Approximate values from a learned model for materials that may not exist (not first-principles results):

- ZrO₂(101) (P4₂/nmc)/Ba₃SiO₅(110) (I4/mcm) heterointerface: ML-r²SCAN+rVV10 with HSE06 band edges band offset VBM(film) − VBM(substrate) -1.21 eV
- SrZrO₃(010) (Pnma)/CaPdF₆(011̄2) (R3̄) heterointerface: ML-r²SCAN+rVV10 with HSE06 band edges band offset VBM(film) − VBM(substrate) 2.09 eV
- AlGaAs₂(001) (P4̄m2) [zincblende (100)]/BaPdO₃(100) (Pm3̄m) heterointerface: ML-r²SCAN+rVV10 with HSE06 band edges band offset VBM(film) − VBM(substrate) 0.88 eV
- I-4 ZnAl2Se4(100) on I4/mmm Ba2ZrO4(001): ML-r²SCAN+rVV10 with HSE06 band edges band offset VBM(film) − VBM(substrate) -1.86 eV
- ZnGa₂S₄(100) (I4̄)/YNiSb(100) (F4̄3m) heterointerface: ML-r²SCAN+rVV10 with HSE06 band edges band offset VBM(film) − VBM(substrate) -2.03 eV
- WS₂(0001) (P6₃/mmc)/SnO₂(101) (P4₂/mnm) heterointerface: ML-r²SCAN+rVV10 with HSE06 band edges band offset VBM(film) − VBM(substrate) 2.61 eV
- LaSF(001) (P4/nmm)/SrCaGe(001) (Pnma) heterointerface: ML-r²SCAN+rVV10 with HSE06 band edges band offset VBM(film) − VBM(substrate) -2.57 eV
- CaSe(100) (Fm3̄m)/CuInSe₂(110) (I4̄2d) heterointerface: ML-r²SCAN+rVV10 with HSE06 band edges band offset VBM(film) − VBM(substrate) -0.73 eV
- ZnP₂(001) (P4₃2₁2)/HfS₂(0001) (P3̄m1) heterointerface: ML-r²SCAN+rVV10 with HSE06 band edges band offset VBM(film) − VBM(substrate) 1.03 eV
- P-3m1 Mg3Nb6O11(0001) on C2/m Al2O3(100): ML-r²SCAN+rVV10 with HSE06 band edges band offset VBM(film) − VBM(substrate) 4.43 eV
- Fm-3m AgBr(100) on R-3m RbHoS2(10-14): ML-r²SCAN+rVV10 with HSE06 band edges (remark: 4f levels left out) band offset VBM(film) − VBM(substrate) 0.29 eV
- K₂HgO₂(001) (I4/mmm)/SiO₂(011̄1) (P3₂21) heterointerface: ML-r²SCAN+rVV10 with HSE06 band edges band offset VBM(film) − VBM(substrate) 5.83 eV
- PbS(100) (Fm3̄m)/TaON(100) (P2₁/c) heterointerface: ML-r²SCAN+rVV10 with HSE06 band edges band offset VBM(film) − VBM(substrate) 2.56 eV
- Ar(100) (Fm3̄m)/PbTe(100) (Fm3̄m) heterointerface: ML-r²SCAN+rVV10 with HSE06 band edges band offset VBM(film) − VBM(substrate) -6.24 eV
- LaCuO₂(011̄2) (R3̄m)/SnF₄(001) (I4/mmm) heterointerface: ML-r²SCAN+rVV10 with HSE06 band edges band offset VBM(film) − VBM(substrate) 4.66 eV
- Gd₂O₃(110) (Ia3̄)/Y₂Si₂O₇(110) (C2/m) heterointerface: ML-r²SCAN+rVV10 with HSE06 band edges (remark: 4f levels left out) band offset VBM(film) − VBM(substrate) 0.57 eV
- CaGe₂O₅(100) (P1̄)/ZnGeN₂(010) (Pna2₁) heterointerface: ML-r²SCAN+rVV10 with HSE06 band edges band offset VBM(film) − VBM(substrate) -1.70 eV
- KTaO₃(100) (Pm3̄m)/AlSb(110) (F4̄3m) heterointerface: ML-r²SCAN+rVV10 with HSE06 band edges band offset VBM(film) − VBM(substrate) -3.31 eV
- P-31m CaSb2O6(11-20) on P42/mnm SnO2(101): ML-r²SCAN+rVV10 with HSE06 band edges band offset VBM(film) − VBM(substrate) -0.69 eV
- P42/nmc ZrO2(100) on R-3m SrUO4(11-20): ML-r²SCAN+rVV10 with HSE06 band edges band offset VBM(film) − VBM(substrate) 0.00 eV
- Sr₂ZnN₂(001) (I4/mmm)/Sb₂Se₃(100) (Pnma) heterointerface: ML-r²SCAN+rVV10 with HSE06 band edges band offset VBM(film) − VBM(substrate) 0.84 eV
- YPtSb(110) (F4̄3m)/SrTiO₃(100) (P4mm) heterointerface: ML-r²SCAN+rVV10 with HSE06 band edges band offset VBM(film) − VBM(substrate) 3.51 eV
- GeTe(110) (Fm3̄m)/AlN(112̄0) (P6₃mc) heterointerface: ML-r²SCAN+rVV10 with HSE06 band edges band offset VBM(film) − VBM(substrate) 2.92 eV
- Sb₂Se₃(100) (Pnma)/SnO₂(110) (P4₂/mnm) heterointerface: ML-r²SCAN+rVV10 with HSE06 band edges band offset VBM(film) − VBM(substrate) 2.58 eV